Estimates for ideal, clean interfaces

With surrogate r2SCAN+rVV10, we obtain for cubic BaMoO$_3$(110)/cubic SrN$_2$O$_6$(110) (remark: this method failed a lab check: work of separation) a W$_{sep}$ of 0.9 J m-2.
Calculations on cubic KCl(100)/orthorhombic TcP$_3$(100) with surrogate r2SCAN+rVV10 yield a W$_{sep}$ of 0.3 J m-2.
With surrogate r2SCAN+rVV10, we obtain for Pm-3m LuPd(110) on P-3m1 Rb2PtC2(11-20) (remark: this method failed a lab check: work of separation) a W$_{sep}$ of 1.2 J m-2.
Calculations on tetragonal Ta$_2$Ni(110)/cubic C(111) with surrogate r2SCAN+rVV10 (remark: this method failed a lab check: work of separation) yield a W$_{sep}$ of 7 J m-2.
With surrogate r2SCAN+rVV10, we obtain for the Si$_3$N$_4$(10$\bar{1}$0) (α-silicon nitride structure)–Rh(111) interface (remark: this method failed its lab check) a W$_{sep}$ of 2.8 J m-2.
Calculations on L12 ScRh$_3$(111)/trigonal HfSe$_2$(0001) with surrogate r2SCAN+rVV10 (remark: this method failed a lab check: work of separation) yield a W$_{sep}$ of 1.5 J m-2.
Calculations on orthorhombic Y$_3$Ge$_5$(001)/bcc Li(100) with surrogate r2SCAN+rVV10 yield a W$_{sep}$ of 1.8 J m-2.
With surrogate r2SCAN+rVV10, we obtain for fcc Pt(111)/rhombohedral MgB$_9$N(0001) (remark: this method failed a lab check: work of separation) a W$_{sep}$ of 4.6 J m-2.
With surrogate r2SCAN+rVV10, we obtain for monoclinic Ir$_4$Si$_5$(100)/tetragonal CoSn$_2$(100) a W$_{sep}$ of 2.1 J m-2.
With surrogate r2SCAN+rVV10, we obtain for orthorhombic CrB(021)/foordite SnNb$_2$O$_6$(100) (remark: this method failed a lab check: work of separation) a W$_{sep}$ of 1.6 J m-2.
Calculations on P6/mmm ZrB2(11-20) on I41/amd TiO2(101) with surrogate r2SCAN+rVV10 (remark: this method failed a lab check: work of separation) yield a W$_{sep}$ of 2.1 J m-2.
Calculations on orthorhombic Co$_2$Si(101)/hexagonal LaSeF(10$\bar{1}$2) with surrogate r2SCAN+rVV10 (remark: this method failed a lab check: work of separation) yield a W$_{sep}$ of 1.8 J m-2.
With surrogate r2SCAN+rVV10, we obtain for kesterite Cu$_2$ZnSnS$_4$(100)/tetragonal BiOF(001) a W$_{sep}$ of 0.3 J m-2.
With surrogate r2SCAN+rVV10, we obtain for Fm-3m AcH2(110) on I41/a CaZnF4(112) (remark: this method failed a lab check: work of separation) a W$_{sep}$ of 1.3 J m-2.
With surrogate r2SCAN+rVV10, we obtain for rhombohedral Bi(0001)/orthorhombic PtGe$_2$(010) a W$_{sep}$ of 0.7 J m-2.
Calculations on trigonal MgBe$_2$N$_2$(0001)/hexagonal WSe$_2$(0001) with surrogate r2SCAN+rVV10 yield a W$_{sep}$ of 0.4 J m-2.